{"compound": "Co2La", "space_group": "I4/mmm", "method": "ML-DFT (r2SCAN)", "transverse sound velocity [km s⁻¹]": 1.82}
{"compound": "Ga3Hg2La4Pt6", "space_group": "P-4", "method": "ML-DFT (r2SCAN)", "transverse sound velocity [km s⁻¹]": 1.40}
{"compound": "Al2GeSr", "space_group": "Pnma", "method": "ML-DFT (r2SCAN)", "transverse sound velocity [km s⁻¹]": 3.19}
{"compound": "Sc5Ag3", "space_group": "P4/mmm", "method": "ML-DFT (r2SCAN)", "transverse sound velocity [km s⁻¹]": 2.58}
{"compound": "Pd15As2", "space_group": "R-3", "method": "ML-DFT (r2SCAN)", "transverse sound velocity [km s⁻¹]": 1.60}
{"compound": "Pt2Se4Zr", "space_group": "P21/m", "method": "ML-r2SCAN+rVV10", "transverse sound velocity [km s⁻¹]": 1.47}
{"compound": "PaPd12Sc3", "space_group": "Im-3m", "method": "ML-DFT (r2SCAN)", "transverse sound velocity [km s⁻¹]": 2.54}
{"compound": "GeP2Sc", "space_group": "P4/nmm", "method": "ML-DFT (r2SCAN)", "transverse sound velocity [km s⁻¹]": 3.33}
{"compound": "FH3S", "space_group": "Pnma", "method": "ML-r2SCAN+rVV10", "transverse sound velocity [km s⁻¹]": 2.12}
{"compound": "O16Sr14VZn", "space_group": "P4/mmm", "method": "ML-r2SCAN+U", "transverse sound velocity [km s⁻¹]": 3.45}
{"compound": "CaNa5O16Si3Tm3", "space_group": "C2/c", "method": "ML-DFT (r2SCAN)", "transverse sound velocity [km s⁻¹]": 3.27}
{"compound": "Sr2Ir3Sc", "space_group": "R-3m", "method": "ML-DFT (r2SCAN)", "transverse sound velocity [km s⁻¹]": 1.93}
{"compound": "Sc2Mg3Si5", "space_group": "Cmc21", "method": "ML-DFT (r2SCAN)", "transverse sound velocity [km s⁻¹]": 3.87}
{"compound": "MgTa3O8", "space_group": "Cm", "method": "ML-DFT (r2SCAN)", "transverse sound velocity [km s⁻¹]": 2.84}
{"compound": "As5Cr3EuTi", "space_group": "R-3m", "method": "ML-DFT (r2SCAN)", "transverse sound velocity [km s⁻¹]": 2.92}
{"compound": "F11Ni6O", "space_group": "Amm2", "method": "ML-r2SCAN+U", "transverse sound velocity [km s⁻¹]": 2.89}
{"compound": "Hf8Nb", "space_group": "I4/mmm", "method": "ML-DFT (r2SCAN)", "transverse sound velocity [km s⁻¹]": 1.78}
{"compound": "Mg3Ti4W", "space_group": "P4/mmm", "method": "ML-DFT (r2SCAN)", "transverse sound velocity [km s⁻¹]": 3.06}
{"compound": "InOBr", "space_group": "Pmmn", "method": "ML-DFT (r2SCAN)", "transverse sound velocity [km s⁻¹]": 2.04}
{"compound": "Gd3MnNiYb3", "space_group": "Fmmm", "method": "ML-DFT (r2SCAN)", "transverse sound velocity [km s⁻¹]": 1.56}
{"compound": "Al7La2Pd", "space_group": "I41md", "method": "ML-DFT (r2SCAN)", "transverse sound velocity [km s⁻¹]": 3.26}
{"compound": "B3CdKO6", "space_group": "C2/c", "method": "ML-DFT (r2SCAN)", "transverse sound velocity [km s⁻¹]": 2.11}
{"compound": "CdMg14O16V", "space_group": "C2/c", "method": "ML-r2SCAN+U", "transverse sound velocity [km s⁻¹]": 5.40}
{"compound": "AuO4P", "space_group": "P-1", "method": "ML-r2SCAN+rVV10", "transverse sound velocity [km s⁻¹]": 1.91}